Estimates for ideal, clean interfaces

surrogate r²SCAN+rVV10 gives molybdenum(110) deposited on ditantalum nitride (0001) a work of separation of 6.2 J/m².